# Output of a DFT surrogate

crystal	space group	case	theory	remark	result
AgBi2InS5	Cmc21	F_S defect, defect formation energy minimized over growth conditions	ML-r²SCAN with HSE06 band edges	further charges may be stable	formation energy with Fermi level in mid gap 0.6 eV
In2Te2S	I41md	Te_In defect, defect formation energy minimized over growth conditions	ML-r²SCAN+rVV10 with HSE06 band edges	further charges may be stable	formation energy with Fermi level in mid gap 1.3 eV
Cu2MgSiTe3S	Cm	Al_Mg defect, defect formation energy minimized over growth conditions	ML-r²SCAN+rVV10 with HSE06 band edges	further charges may be stable	formation energy with Fermi level in mid gap 1.1 eV
SrNi(SO4)2	R-3	Ni_S defect, defect formation energy minimized over growth conditions	ML-r²SCAN with HSE06 band edges	further charges may be stable	formation energy with Fermi level in mid gap 2.9 eV
Ba3Ga2O6	I4/mmm	Ga_Ba defect, defect formation energy minimized over growth conditions	ML-r²SCAN with HSE06 band edges	further charges may be stable	formation energy with Fermi level in mid gap 1.1 eV
Ba2Sn	Pnma	In_Sn defect, defect formation energy minimized over growth conditions	ML-r²SCAN with HSE06 band edges	further charges may be stable	formation energy with Fermi level in mid gap 0.2 eV
Cs6AlAs3	P21/m	Te_As defect, defect formation energy minimized over growth conditions	ML-r²SCAN with HSE06 band edges	further charges may be stable	formation energy with Fermi level in mid gap 0.4 eV
In7AlAs8	F-43m	H_i defect	an ML model of the study of a defect (r²SCAN+rVV10, against HSE06's band edges, with one trapped carrier's self-interaction removed)	further charges may be stable	defect's formation energy in mid-gap, under the growth that favours it 1.6 eV
Ga3AlO6	R-3	Cl_O defect, defect formation energy minimized over growth conditions	ML-r²SCAN with HSE06 band edges	further charges may be stable	formation energy with Fermi level in mid gap 2.1 eV
BaSi7N10	Pc	K_Ba defect, defect formation energy minimized over growth conditions	ML-r²SCAN with HSE06 band edges	further charges may be stable	formation energy with Fermi level in mid gap 0.1 eV
K2HgTeSe	P21/m	V_Te defect, defect formation energy minimized over growth conditions	ML-r²SCAN+rVV10 with HSE06 band edges	further charges may be stable	formation energy with Fermi level in mid gap 1.1 eV
InAlSb2	P-4m2	Cu_In defect, defect formation energy minimized over growth conditions	ML-r²SCAN+rVV10 with HSE06 band edges	further charges may be stable	formation energy with Fermi level in mid gap 0.9 eV
CdAl2S4	Fd-3m	Ca_Cd defect, defect formation energy minimized over growth conditions	ML-r²SCAN with HSE06 band edges	further charges may be stable	formation energy with Fermi level in mid gap 1.0 eV
Ba2Sn3O8	C2/m	K_Ba defect, defect formation energy minimized over growth conditions	ML-r²SCAN with HSE06 band edges	further charges may be stable	formation energy with Fermi level in mid gap 0.7 eV
BaCaSn2AsN3	C2	As on N's site, in the growth that favours it most	ML-r²SCAN with HSE06 band edges	further charges may be stable	formation energy with Fermi level in mid gap 1.5 eV
HgBeTe2	Pmn21	V_Te defect, defect formation energy minimized over growth conditions	ML-r²SCAN+rVV10 with HSE06 band edges	further charges may be stable	formation energy with Fermi level in mid gap 1.2 eV